Predictions of a model fitted to DFT for real and hypothetical materials (not first-principles results).

We ran ML-r2SCAN+rVV10 on a Pb(001) coating on Si-terminated Mo3Si(110) (A15 type) and found that its interfacial separation is 2.1 Å.
When a Pb(111) coating on WO3(001) (monoclinic tungsten trioxide type) is calculated with ML-r2SCAN+rVV10, the interfacial separation is 2.1 Å.
When a Pb(001) coating on BaF2(110) (fluorite type) is calculated with ML-r2SCAN+rVV10, the interfacial separation is 3.2 Å.
When a CuZn(110) coating on MgB2(10−11) (aluminium diboride type) is calculated with ML-r2SCAN+rVV10, the interfacial separation is 1.8 Å.
We ran ML-r2SCAN+rVV10 on a Co(0001) coating on Ta2Si(112) (CuAl2 type) and found that its interfacial separation is 1.8 Å.
We ran ML-r2SCAN+rVV10 on a Pt3Sn(111) coating on Mo2C(111) (ζ-Fe2N type) and found that its interfacial separation is 1.6 Å.
When a Pt(001) coating on Ti2N(110) (anti-rutile type) is calculated with ML-r2SCAN+rVV10, the interfacial separation is 1.5 Å.
We ran ML-r2SCAN+rVV10 on an Ir(001) coating on IrSi(011) (MnP type) and found that its interfacial separation is 1.7 Å.
We ran ML-r2SCAN+rVV10 on a Rh(111) coating on MoB2(01−12) (rhombohedral MoB2 type) and found that its interfacial separation is 1.8 Å.
We ran ML-r2SCAN+rVV10 on a Pd(111) coating on N-terminated Ti3AlN(111) (antiperovskite type) and found that its interfacial separation is 1.4 Å.
We ran ML-r2SCAN+rVV10 on an Os(0001) coating on SrF2(111) (fluorite type) and found that its interfacial separation is 2.3 Å.
When a Pt(001) coating on B-terminated ZrB2(0001) (aluminium diboride type) is calculated with ML-r2SCAN+rVV10, the interfacial separation is 1.8 Å.